Machine-learning estimates, not calculations

crystal, theory, remark, separation work [J m-2]
film of Mo3B2(100) on YNiBi(110), surrogate r2SCAN+rVV10, this method failed a lab check: work of separation, 2.97
film of Cu2GeTe3(010) on B6As(10-11), surrogate r2SCAN+rVV10, this method failed a lab check: work of separation, 1.39
film of ZnSe(110) on CaPtF6(01-12), surrogate r2SCAN+rVV10, -, 0.54
film of PtAl(110) on PrHg(110), surrogate r2SCAN+rVV10, -, 2.74